Q: What does ML-r2SCAN+rVV10 with HSE06 band edges give for an orthorhombic NiSi(111)/palmierite-type Sr3V2O8(0001) Schottky contact (remark: this method failed a lab check)?
A: The ΦBp is 4.52 eV.

Task: estimate the ML-r2SCAN+rVV10 with HSE06 band edges result for a tetragonal Ni3P(110)/hexagonal MgTe(10-10) Schottky contact (remark: this method failed a lab check).
Answer: ΦBp 1.43 eV

Q: What does ML-r2SCAN+rVV10 with HSE06 band edges give for a B2 VTc(100)/perovskite YScO3(110) Schottky contact (remark: this method failed a lab check)?
A: The ΦBp is 4.17 eV.

Q: What does ML-r2SCAN+rVV10 with HSE06 band edges give for a tetragonal Ta2Ni(101)/orthorhombic GdAlO3(100) Schottky contact (remark: this method failed a lab check; 4f levels left out)?
A: The ΦBp is 4.47 eV.

Task: estimate the ML-r2SCAN+rVV10 with HSE06 band edges result for a bcc Na(110)/half-Heusler YPtSb(110) Schottky contact (remark: this method failed a lab check).
Answer: ΦBp -0.09 eV

Q: What does ML-r2SCAN+rVV10 with HSE06 band edges give for P21/c Pd7Se2(001) on Fm-3m CaS(100) (remark: this method failed a lab check)?
A: The ΦBp is 1.89 eV.

Q: What does ML-r2SCAN+rVV10 with HSE06 band edges give for a fcc Ag(111)/zinc-blende BeTe(111)A Schottky contact, fit 3 (remark: this method failed a lab check)?
A: The ΦBp is 0.78 eV.

Q: What does ML-r2SCAN+rVV10 with HSE06 band edges give for a rock-salt InTe(111)/orthorhombic YCuS2(100) Schottky contact (remark: this method failed a lab check)?
A: The ΦBp is 1.74 eV.

Q: What does ML-r2SCAN+rVV10 with HSE06 band edges give for a monoclinic CuAl(001)/tetragonal AlInAs2(100) [zincblende (110)] Schottky contact (remark: this method failed a lab check)?
A: The ΦBp is 0.77 eV.

Q: What does ML-r2SCAN+rVV10 with HSE06 band edges give for Pm-3m SrTl(100) on R-3m SrNiF6(11-20) (remark: this method failed a lab check)?
A: The ΦBp is 3.55 eV.

Task: estimate the ML-r2SCAN+rVV10 with HSE06 band edges result for a TiSi2(010) [Cmcm]/tetragonal CdAs2(110) Schottky contact (remark: this method failed a lab check).
Answer: ΦBp 0.75 eV

Q: What does ML-r2SCAN+rVV10 with HSE06 band edges give for Fm-3m TiN(100) on Cmce Ta3I7(001) (remark: this method failed a lab check)?
A: The ΦBp is 0.79 eV.